Surrogate-model predictions

Compound & Method & Work per unit area to separate the interface into two free surfaces [J m⁻²] \\
\hline
orthorhombic BaTiO3(010) on tetragonal CuGaS2(101) & surrogate r²SCAN+rVV10 & 1.1 \\